Rough figures, taken from calculations and perturbed at random.

Approximate r²SCAN (VASP, unrelaxed) shift of the electron barrier for Ga in a void of the film (site 1, with 3 Ti and 5 Ge as neighbours) at a contact of amorphous Ti0.50Ge0.50 on Ge, sample 1: -0.1 eV.
If you need the shift of the electron barrier for B for Si in plane 5 (site 1, with 4 Si as neighbours) at a contact of amorphous Ti0.50Si0.50 on Si, sample 17, approximate r²SCAN (VASP, relaxed) gives 0.86 eV.
Method: approximate r²SCAN (Ansatz, on VASP's structure, k points: 4); property: shift of the electron barrier; structure: the boron impurity occupying silicon site 1 in plane 3, surrounded by 4 Si, at an amorphous Ti0.50Si0.50 contact on silicon (sample 5); value: about 0.4 eV.
Result for P for Si in plane 2 (site 2, with 2 Ge and 2 Si as neighbours) at a contact of amorphous Ti0.50(Si,Ge)0.50 on Si0.5Ge0.5, sample 12, approximate r²SCAN (Ansatz, on VASP's structure) level, shift of the electron barrier: -0.65 eV.
Density functional theory with approximate r²SCAN (VASP, unrelaxed) puts the shift of the electron barrier for P for Si in plane 3 (site 2, with 2 Ge and 2 Si as neighbours) at a contact of amorphous Ti0.62(Si,Ge)0.38 on Si0.5Ge0.5, sample 1 at -0.35 eV.
